Rough figures, taken from calculations and perturbed at random.

The entry for the complex formed by a substitutional tin impurity at the gallium site and a vacant arsenic site in zinc-blende GaAs (F-43m, #216) (remark: Sn_Ga–v_As can rearrange into a lower defect; v_As can rearrange into a lower defect) records the approximate DFT-HSE06 association energy (energy cost of separating the pair) for EF = Ev + Eg/2 as 0.7 eV.
Question: For Be on Ga's site next to interstitial Li in wurtzite GaN (P63mc), what is the association energy (energy cost of separating the pair) for n-type limit, EF = Ec in approximate DFT-HSE06? Answer: 0.81 eV.
The approximate DFT-HSE06 association energy (energy cost of separating the pair) for p-type limit, EF = Ev for B on Ge's site next to Sn on Ge's site in diamond-cubic Ge (Fd-3m) is 0.23 eV.
The association energy (energy cost of separating the pair) for EF = Ev + Eg/2 that approximate DFT-HSE06 assigns to La on Ca's site next to a vacancy of Ca in CaF2 (Fm-3m) is 1.56 eV.
Entry for S on N's site next to Si on Ga's site in wurtzite GaN (P63mc): approximate DFT-HSE06 association energy (energy cost of separating the pair) for p-type limit, EF = Ev = -0.80 eV.
Checked the approximate DFT-r2SCAN association energy (energy cost of separating the pair) for (O_{N}–Va_{Ga})[−] from O_{N}[+] + Va_{Ga}[2−] for O on N's site next to a vacancy of Ga in wurtzite GaN (P63mc) and got about 2.2 eV.
In the case of N on S's site next to Ta on W's site in 2H-WS2 (P63/mmc), the association energy (energy cost of separating the pair) for (N_{S}–Ta_{W})[0] from N_{S}[0] + Ta_{W}[−] + h⁺ from approximate DFT-HSE06 is about 0.04 eV.
The entry for Al on Hf's site next to Zr on Hf's site in monoclinic HfO2 (P21/c) (remark: the host may rearrange around Al_Hf–Zr_Hf(+1); the host may rearrange around Al_Hf(+1)) records the approximate DFT-HSE06 association energy (energy cost of separating the pair) for (Al_{Hf}–Zr_{Hf})[+] from Al_{Hf}[+] + Zr_{Hf}[0] as 0.34 eV.
If you need the association energy (energy cost of separating the pair) for (Ge_{Al}–Zr_{Al})[2+] from Ge_{Al}[+] + Zr_{Al}[+] for the complex formed by a substitutional germanium impurity at the aluminum site and a substitutional zirconium impurity at the aluminum site in α-Al2O3 (R-3c, #167), approximate DFT-r2SCAN gives -0.4 eV.
Next is Sc on Si's site next to a vacancy of Si in 4H-SiC (P63mc) (remark: Sc_Si–v_Si(-3) can rearrange into a lower defect; Sc_Si–v_Si can rearrange into a lower defect; v_Si can rearrange into a lower defect), where approximate DFT-HSE06 puts the association energy (energy cost of separating the pair) for (Sc_{Si}–Va_{Si})[3−] from Sc_{Si}[−] + Va_{Si}[2−] at -0.9 eV.
What does approximate DFT-HSE06 give for the association energy (energy cost of separating the pair) for EF = Ev + Eg/2 of the complex formed by a substitutional carbon impurity at the oxygen site and a substitutional yttrium impurity at the aluminum site in alpha-Al2O3 (R-3c, #167)? 0.04 eV.
